Surrogate-model predictions for known or invented materials (not simulated directly)

With ML-r2SCAN+U, we obtain for YFeLi2Si4O12 (space group C2) a bulk modulus of 113 GPa.

Calculations on the Zr2HfLi6Te9(20-1) surface (space group C2/m) with ML-r2SCAN yield an ionization energy of 4.59 eV.